- cubic AlAs(110) on top of orthorhombic Si2CN4(100): ML-r2SCAN+rVV10 with HSE06 band edges conduction offset (film less substrate) -2.31 eV
- fergusonite PrNbO4(22-1) on top of hexagonal GaN(10-10): ML-r2SCAN+rVV10 with HSE06 band edges (remark: 4f levels left out) conduction offset (film less substrate) 0.44 eV